According to ML-DFT (r2SCAN), Sc4GeCaTe2 (P2/m, monoclinic) has a lightness in the CIE L*a*b* color space of 68.0.
According to ML-DFT (r2SCAN), Sc4SSe3 (Cmmm, orthorhombic) has a lightness in the CIE L*a*b* color space of 71.5.
According to ML-DFT (r2SCAN), Ba2Au6GeSb (C2/m, monoclinic) has a lightness in the CIE L*a*b* color space of 80.4.
At the ML-DFT (r2SCAN) level, GaFe6Sn6 (P6/mmm, hexagonal) shows a lightness in the CIE L*a*b* color space of 78.9.
According to ML-DFT (r2SCAN), Ca3Ag4Ni2 (C2/m, monoclinic) has a lightness in the CIE L*a*b* color space of 82.4.
According to ML-DFT (r2SCAN), La2Cu5B4 (Fmmm, orthorhombic) has a lightness in the CIE L*a*b* color space of 75.9.
At the ML-DFT (r2SCAN) level, ScAu2InSn (P4/nmm, tetragonal) shows a lightness in the CIE L*a*b* color space of 81.1.
According to ML-DFT (r2SCAN), SrNiCN (Fm-3m, cubic) has a lightness in the CIE L*a*b* color space of 63.3.
At the ML-DFT (r2SCAN) level, YMgRhZn2 (P2_1/m, monoclinic) shows a lightness in the CIE L*a*b* color space of 80.4.
At the ML-DFT (r2SCAN) level, CrPdAu6 (P4/mmm) shows a lightness in the CIE L*a*b* color space of 80.2.
According to ML-DFT (r2SCAN), HfNbSn4 (I4/mcm) has a lightness in the CIE L*a*b* color space of 76.3.
According to ML-DFT (r2SCAN), Ti2NiIn2 (P4/mbm, tetragonal) has a lightness in the CIE L*a*b* color space of 77.1.
According to ML-DFT (r2SCAN), Zr3SiPt2Pd2Al (Amm2) has a lightness in the CIE L*a*b* color space of 77.7.
According to ML-r2SCAN+rVV10, PdPb3Bi (P42/mnm) has a lightness in the CIE L*a*b* color space of 86.5.
At the ML-DFT (r2SCAN) level, ScZrPdAu (F-43m, cubic) shows a lightness in the CIE L*a*b* color space of 70.3.
At the ML-DFT (r2SCAN) level, Zn2InY8 (C2, monoclinic) shows a lightness in the CIE L*a*b* color space of 78.4.
According to ML-DFT (r2SCAN), HfTaLa (Imma, orthorhombic) has a lightness in the CIE L*a*b* color space of 81.2.
At the ML-DFT (r2SCAN) level, Sc2Ba3 (Immm) shows a lightness in the CIE L*a*b* color space of 79.0.
At the ML-DFT (r2SCAN) level, Sr2AsHf3O6 (C2/m, monoclinic) shows a lightness in the CIE L*a*b* color space of 45.6.
At the ML-r2SCAN+rVV10 level, Y4ScTe5 (I4/m, tetragonal) shows a lightness in the CIE L*a*b* color space of 53.8.
According to ML-DFT (r2SCAN), La6MgZn2 (R3m, rhombohedral) has a lightness in the CIE L*a*b* color space of 86.8.
According to ML-DFT (r2SCAN), Nb2Rh3Ni4 (C2/m, monoclinic) has a lightness in the CIE L*a*b* color space of 82.7.
At the ML-DFT (r2SCAN) level, PtAu15 (P-6m2) shows a lightness in the CIE L*a*b* color space of 81.6.
At the ML-DFT (r2SCAN) level, LaHf4Ti6Sb8Pb6 (P-62m, hexagonal) shows a lightness in the CIE L*a*b* color space of 75.1.